About these data: all values are estimated by a machine-learned model of the named method and are neither calculated nor measured. Some random noise has been added.

The surrogate r²SCAN relaxed separation work for O-terminated PdCoO2(0001) (delafossite type) covered first with 4.2 atoms/nm² of Ti and then with Ru(0001) (remark: not checked against measurements) is 2.5 J/m2.
Based on surrogate r²SCAN+rVV10, the relaxed work of separation (impurity left on the energetically preferred surface) for a layer of Al(111) on a substrate of Si3N4(10-10) (β-silicon nitride structure) with 7.9e14 atoms/cm² of B sandwiched between them (remark: this method failed its lab check) is estimated at 2.31 J/m2.
Here the work of separation for the NiAl(110)-on-Sc2O3(110) (bixbyite type) interface carrying 1.3e15 atoms/cm² of N (remark: not checked against measurements) is given by surrogate r²SCAN as about 0.51 J/m2.
For interstitial Cu held at the BeV complex in diamond-cubic Ge (Fd-3m), surrogate HSE06 gives the sequential binding energy (energy with which the preformed neutral cluster holds one further neutral interstitial) as 2.7 eV.
With surrogate r²SCAN, the interfacial work of separation (both surfaces relaxed, impurity retained by the one that binds it more strongly) for a film of Al(111) on MgB-terminated MgB2(10-14) (aluminium diboride type) with a sheet density of 8.7e14 P atoms per cm² at the interface (remark: not checked against measurements) is about 1.4 J/m2.
Using surrogate HSE06, we find that the interstitial trapping energy (energy before capture minus energy after, neutral charge states throughout) for one B atom in an interstitial position trapped by a vacancy decorated with three Bi on adjacent substitutional sites in Ge is 2.7 eV.
The interfacial segregation energy obtained with surrogate r²SCAN for the O_i defect in the interfacial region of Y2Au (relaxed from COD 2018284)/Si(110) (remark: an idealized interface) is about -2.0 eV.
The predicted E_b (> 0 is attractive) for neutral defects for the Ta interstitial complexed with the W interstitial (Ta_i–W_i) in zinc-blende SiGe (ordered alloy), using surrogate HSE06, is 0.75 eV.
System: Ni at an interstitial site at the buried interface of WB-covered Si(110) (remark: an idealized interface); functional: surrogate r²SCAN; interface segregation energy: -1.28 eV.
The surrogate r²SCAN+rVV10 result for the interfacial work of separation of La2O3(0001) (A-type sesquioxide type) covered first with H at a coverage of 1 ML and then with Sb(0001) (remark: this method failed a lab check: a work of adhesion's change between two substrates) is 0.1 J/m2.
What does surrogate HSE06 give for the complex binding energy (isolated defects minus complex) for neutral pair from neutral constituents of a pair made of an interstitial cobalt atom and an interstitial copper atom in hafnium dioxide (#29)? 0.3 eV.
The value we adopt for the surrogate HSE06 cluster binding energy (isolated neutral vacancy and dopants minus the neutral cluster) of the vacancy-centred SAl3V cluster in silicon is 6.3 eV.
